Surrogate-model predictions

crystal  symmetry  case  theory  remark  result
baddeleyite-type HfO2  -  nearest-neighbour pair of F at a site normally held by O and an extra K atom between lattice sites  ML-HSE06  shallow levels aren't counted  transition level for +2/0 relative to the VBM 5.09 eV
α-Al2O3  -  K on Al's site next to interstitial H  surrogate HSE06  -  binding energy for K_Al(-1) + H_i(+1) → K_Al–H_i(0) 1.41 eV
4H-SiC  -  O_C substitutional defect immediately neighbouring an interstitial Cu atom  surrogate HSE06  shallow levels aren't counted  +3/+1 level, VBM-referenced 0.9 eV
alpha-quartz GeO2  P3121  substitutional C on the Ge sublattice paired with S substituting for O  ML-HSE06  shallow levels aren't counted  +3/+2 transition level relative to the CBM (downward) 5.28 eV
wurtzite AlN  -  Sn_Al-V_Al pair  surrogate HSE06  -  binding energy for all-neutral constituents 3.72 eV
diamond cubic Si  Fd-3m  complex of Sb at a site normally held by Si and one Na atom in an interstitial position at nearest-neighbour separation  surrogate HSE06  shallow levels aren't counted  ε(+2/0) referenced to the valence band edge 0.98 eV
zinc-blende GaSb  -  P at a site normally held by Sb paired with the Mg-on-Ga substitution at nearest-neighbour distance  surrogate HSE06  -  pair binding energy for a Fermi level at the valence band's top 0.41 eV
cuprite (Cu2O)  -  Cl on O's site next to interstitial K  surrogate HSE06  shallow levels aren't counted  +2/0 thermodynamic level (from VBM) 0.75 eV
monoclinic ZrO2  -  B replacing a Zr atom paired with Be replacing a Zr atom  ML-estimated HSE06  -  binding energy (positive if they attract) (B_Zr(-1) + Be_Zr(-2) → B_Zr–Be_Zr(-3)) 0.21 eV
rhombohedral LaAlO3  R-3c  1NN complex of substitutional Mo on the Al site with Fe on the Al sublattice  estimated HSE06  -  fixed-charge binding energy (q = +2) 0.17 eV
wurtzite GaN  -  Se on N's site next to interstitial Li  ML-HSE06  -  charge-conserving binding energy for Se_N(+1) + Li_i(+1) → Se_N–Li_i(+2) -0.35 eV
InGaZnO4  P2/m  1NN complex of one S atom in place of a host O atom with substitutional P on the O site, an ordered alloy  ML-predicted HSE06  shallow levels aren't counted  E_C − ε(0/-1) 0.66 eV
zinc-blende GaAs  F-43m  Sr on Ga's site next to interstitial Fe  ML-HSE06  shallow levels aren't counted  position of the 0/-1 level above the VBM 1.08 eV
BeO  P63mc  Ga on interstitial sites carrying total charge -1, wurtzite  ML-r2SCAN  -  energy barrier for diffusion (excluding formation) 1.25 eV
Hf0.5Zr0.5O2 in hafnia's polar orthorhombic form, with Hf and Zr in alternate (001) planes  -  As interstitial in charge state +3  estimated r2SCAN  -  kinetic barrier to long-range diffusion 1.98 eV
anatase TiO2  -  Al in place of one Ti atom next to a Hf_Ti substitution  surrogate HSE06  shallow levels aren't counted  location of ε(+1/0) above the valence band edge 0.7 eV